# Machine-learning estimates for known or invented materials (not simulated directly)

* Na2Sc2PdO6 (space group Pbca, no. 61): ML-r2SCAN meta-GGA formation enthalpy -2.43 eV/atom
* non-crystalline Si0.69Sc0.31O0.981N0.576: ML-r2SCAN with HSE06's shift (remark: a learned potential made the glass; this method failed a lab check) predicted E_Tauc 4.59 eV
* tetragonal AlInAs2(001) [zincblende (100)]/tetragonal calcium peroxide (001) heterojunction: ML-r2SCAN+rVV10 with HSE06 band edges valence-band edge of AlInAs2 above that of CaO2 2.01 eV
* Sb(SH)S (space group Pnma, no. 62), at 300 K: ML-r2SCAN+rVV10 phonon thermal conductivity of the isotopically pure crystal 1.96 W/m·K
* (20-1)-oriented Ca2Hf3O8 surface (space group C2/m, no. 12), from the bulk band edges: ML-HSE06 hybrid DFT ionization potential 7.00 eV
* RbLaSiSe4 (space group P21, no. 4): ML-r2SCAN+rVV10 effective mass of a hole (m*h) 1.02 m_e
* Fd-3m Gd2Ti2O7(110) on I-42d MgGeP2(110): ML-r2SCAN+rVV10 with HSE06 band edges (remark: 4f levels left out) valence-band edge of Gd2Ti2O7 above that of MgGeP2 -2.99 eV
* (20-1)-oriented Zr12Zn4GaN7 surface (space group Cm, no. 8): ML-r2SCAN meta-GGA hydrogen adsorption energy calculated with the r²SCAN functional -0.99 eV